Properties predicted by machine learning for possibly hypothetical materials (not simulated directly).

[ML-DFT-r2SCAN] BiCuCl4 (I41/a), at 300 K: frequency at 50% cumulative lattice thermal conductivity = 25.9 1/cm